Output of a DFT surrogate for materials that may not exist.

BaSe2 (P63/mmc) by ML-r2SCAN → static permittivity 9
bilayer In2Si2O5(OH)4 (group 1) by ML-r2SCAN+rVV10 (remark: this method failed a lab check) → work of separation 0.43 J/m²
Al2MgGeP4 (I-42m, #121) by ML-r2SCAN → hole mass 0.6 m_e
two-layer TaOsTe4 by ML-r2SCAN+rVV10 (remark: this method failed a lab check) → work of separation 0.36 J/m²